Surrogate-model predictions

## zinc-blende GaP (F-43m), Fe on Ga's site next to interstitial Co
estimated HSE06 hybrid DFT results
remark: shallow levels aren't counted
(0/-) thermodynamic transition level above the valence band edge: 2.13 eV